# Output of a DFT surrogate for possibly hypothetical materials

Formula & Space group & Functional & Photovoltaic efficiency limit of a 0.5 μm film from direct optical transitions [%] \\
\hline
Mg$_2$ZnCrN$_4$ & #121 & ML-r2SCAN shifted to the HSE06 gap & 9.3 \\
RuReSiO8 & C2221 & ML-r2SCAN+rVV10 shifted to the HSE06 gap & 14.6 \\
AuAsTe & P21/c & ML-r2SCAN shifted to the HSE06 gap & 17.3 \\
AgAlP$_2$O$_7$ & #14 & ML-r2SCAN shifted to the HSE06 gap & 0.0 \\